Nb4N3 [C2/m, #12] by ML-r2SCAN meta-GGA -> incompressibility 289 GPa